orthorhombic ordered Hf<sub>0.5</sub>Zr<sub>0.5</sub>AsSe (space group Imm2) by ML-r2SCAN -> ε<sub>2</sub> at 0.75 eV excluding the intraband (Drude) term 13.9
monoclinic Rb<sub>9</sub>NaTi<sub>3</sub>Be<sub>2</sub>F<sub>26</sub> (space group P2/m) by ML-r2SCAN -> elastic constant C<sub>11</sub> 44 GPa
monoclinic Ga<sub>4</sub>Si<sub>3</sub> (space group C2/m) by ML-r2SCAN (remark: probably metallic, and in good metals electrons carry most of the heat) -> minimum lattice thermal conductivity 0.84 W/(m K)
orthorhombic ordered CdSe<sub>0.25</sub>S<sub>0.75</sub> (space group Pmn2<sub>1</sub>), indium at the cadmium position (In<sub>Cd</sub>), growth conditions giving the lowest defect formation energy by ML-r2SCAN+rVV10 with HSE06 band edges (remark: further charges may be stable) -> ΔE<sub>f</sub>(q = 0) with the Fermi energy at the VBM 0.43 eV